Output of a DFT surrogate for real and hypothetical materials

Calculations on SrAl2Cu2O8 (#15) with ML-r2SCAN yield a F_vib(200 K) of 65 meV atom⁻¹.
With ML-r2SCAN+rVV10, we obtain for LaAu2Bi2 (#164) a F_vib(200 K) of -36 meV atom⁻¹.
Calculations on magnesium orthogermanate (#62) with ML-r2SCAN yield a F_vib(200 K) of 69 meV atom⁻¹.
With ML-r2SCAN, we obtain for potassium plumbate (#62) a F_vib(200 K) of 22 meV atom⁻¹.
With ML-r2SCAN, we obtain for Cs4Rb2Si2PtO6F6 (Pnma) a F_vib(200 K) of 30 meV atom⁻¹.
Calculations on Ra2ScO3F (#107) with ML-r2SCAN yield a F_vib(200 K) of 24 meV atom⁻¹.
Calculations on CsCr(SO4)2 (#12) with ML-r2SCAN+U yield a F_vib(200 K) of 78 meV atom⁻¹.
Calculations on SrNi3 (#59) with ML-r2SCAN yield a F_vib(200 K) of 8 meV atom⁻¹.
Calculations on Mg2Co3InS8 (#166) with ML-r2SCAN yield a F_vib(200 K) of 36 meV atom⁻¹.
With ML-r2SCAN+rVV10, we obtain for KCr4O6I (#191) a F_vib(200 K) of 57 meV atom⁻¹.
Calculations on SrBi2PdO6 (R3) with ML-r2SCAN yield a F_vib(200 K) of 35 meV atom⁻¹.
With ML-r2SCAN, we obtain for magnesium orthosilicate (#122) a F_vib(200 K) of 80 meV atom⁻¹.
With ML-r2SCAN+U, we obtain for CrZrNbO6 (#102) a F_vib(200 K) of 62 meV atom⁻¹.
With ML-r2SCAN, we obtain for RbGa3S2I2Br4O6 (#1) a F_vib(200 K) of 20 meV atom⁻¹.
Calculations on matsubaraite (Sr4Ti5Si4O22) (#12) with ML-r2SCAN yield a F_vib(200 K) of 70 meV atom⁻¹.
With ML-r2SCAN, we obtain for CrMnSi4 (#21) a F_vib(200 K) of 52 meV atom⁻¹.
With ML-r2SCAN, we obtain for Hf2Ti2TeSe (#58) a F_vib(200 K) of 8 meV atom⁻¹.
With ML-r2SCAN+U, we obtain for SrMo3O6(PO4)2 (#11) a F_vib(200 K) of 73 meV atom⁻¹.
Calculations on Li6CoI8 (#225) with ML-r2SCAN+U yield a F_vib(200 K) of -13 meV atom⁻¹.
With ML-r2SCAN, we obtain for TiNiY (#189) a F_vib(200 K) of 4 meV atom⁻¹.
Calculations on Lu2CuNi9O16 (#1) with ML-r2SCAN yield a F_vib(200 K) of 57 meV atom⁻¹.
With ML-r2SCAN, we obtain for Ag(Sc2)4 (#166) a F_vib(200 K) of 4 meV atom⁻¹.
With ML-r2SCAN, we obtain for SrMnPF (#129) a F_vib(200 K) of 21 meV atom⁻¹.
With ML-r2SCAN, we obtain for BaMgPF (#129) a F_vib(200 K) of 18 meV atom⁻¹.